A fitted model's guesses for known or invented materials (not simulated directly):

crystal; symmetry; case; theory; result
LiCuMgGeTe3Se; Pc; carriers: holes; ML-HSE06 with spin-orbit coupling where it matters, averaged at 300 K, over all directions; mean hole mass in HSE06 0.61 mₑ
LiYOSe; P4/nmm; -; ML-DFT (r2SCAN); hole mass 0.74 m_e
NaCa4Gd4Ag3F24; P2_1; -; ML-DFT (r2SCAN); hole mass 26.0 m_e
CuNbCO5; C2/c; -; ML-r2SCAN+rVV10; hole mass 7.9 m_e
PbMgHgO4; P4_122; -; ML-r2SCAN+rVV10, averaged at 300 K; mean hole mass 2.70 mₑ
Li3Y2ScS6; C2/m; -; ML-DFT (r2SCAN); hole mass 0.91 m_e
BiB3O6; P2_1/c; -; ML-DFT (r2SCAN); hole mass 2.45 m_e
La2MgAl4Ge4O18; Pm; -; ML-DFT (r2SCAN); hole mass 6.9 m_e
CaIn2Te4; Fd-3m; -; ML-DFT (r2SCAN); hole mass 1.19 m_e
Y2HfO5; Pnma; -; ML-DFT (r2SCAN); hole mass 2.26 m_e
NaInThCl6; P-31c; -; ML-r2SCAN+rVV10; hole mass 1.27 m_e
C6H2PO2F5; P21; -; ML-r2SCAN+rVV10; hole mass 7.0 m_e